Surrogate-model predictions

crystal, method, remark, work of separation [J/m²]
Nb5Ge3(110) grown on WC(10-10), ML-predicted r²SCAN+rVV10, -, 4.51
Ir3Si(101) grown on ZrB12(111), ML-predicted r²SCAN+rVV10, -, 5.34
NbB2(10-11) grown on Ta5N6(0001), ML-predicted r²SCAN+rVV10, -, 2.82
La(111) on WO2(111) (tugarinovite structure), ML-predicted r²SCAN+rVV10, "this method has passed no lab check, and failed one on pairs that react", 2.19
CaNb2O4(100) grown on PbZrO3(001), ML-predicted r²SCAN+rVV10, -, 1.34
Lu(0001) grown on YIr2(110), ML-predicted r²SCAN+rVV10, -, 4.37
WB(001) grown on SrSe(100), ML-predicted r²SCAN+rVV10, this method failed a lab check: work of separation, 0.98
Ti3AlN(100) grown on Be(0001), ML-predicted r²SCAN+rVV10, -, 2.9
P42/mnm MgSb2O6(001) on P42/mnm SnO2(100), ML-predicted r²SCAN+rVV10, -, 1.4
ScGe2(010) grown on WN(0001), ML-predicted r²SCAN+rVV10, -, 4.46
TiIr3(110) grown on HfSiO4(101), ML-predicted r²SCAN+rVV10, this method failed a lab check: work of separation, 1.62
Nb(110) grown on ScPO4(110), ML-predicted r²SCAN+rVV10, this method failed a lab check: work of separation, 1.44